Machine-learning estimates, not calculations

monoclinic Lu2WO6(001) covered by TaN(10-11) (P-62m) by surrogate r2SCAN+rVV10 (remark: this method failed a lab check: work of separation) -> work of separation per unit area 2.46 J m⁻²
half-Heusler YNiSb(110) covered by CsCl-type HoHg(110) by surrogate r2SCAN+rVV10 (remark: this method failed a lab check: work of separation) -> work of separation per unit area 2.14 J m⁻²